Estimates for ideal, clean interfaces

crystal & functional & work of interfacial separation [J/m2] \\
\hline
hexagonal Sr3GaN3 (0001) with a rhombohedral Sb2Te3 (0001) overlayer & ML-estimated r2SCAN+rVV10 & 0.58 \\